ML-DFT-r2SCAN predicts that largely disordered HfNi on amorphous HfSiO4 (remark: a learned potential made the glass; this method failed a lab check) has an effective work function (EWF) of 3.93 eV. ML-DFT-r2SCAN gives an Os₃Ta/amorphous HfO₂ gate stack (remark: a learned potential made the glass; this method failed a lab check) an effective work function (EWF) of 4.16 eV. ML-DFT-r2SCAN gives a Sc₃Al/amorphous ZrO₂ gate stack (remark: a learned potential made the glass; this method failed a lab check) an effective work function (EWF) of 3.61 eV. ML-DFT-r2SCAN gives largely disordered PdPt on amorphous HfSiO4 with 2 O/nm² between them (remark: a learned potential made the glass; this method failed a lab check) an effective work function (EWF) of 5.93 eV.